Neural-network predictions for materials that may not exist:

[ML-r²SCAN] Mg₆Se₅S in C2/m, 300 K: percent 4-phonon contribution to τ⁻¹ of heat-carrying phonons = 10.1
[ML-r²SCAN] CoGeMoSe6 in Pnma: maximum plasma frequency = 2.20 eV
[ML-r²SCAN] Ca₄Au in Fdd2: D(E_F) = 0.78 per eV per atom
[ML-r2SCAN+rVV10] Cs₂NpBr₅Pb in I4mm: predicted E_g^SOC = 0.87 eV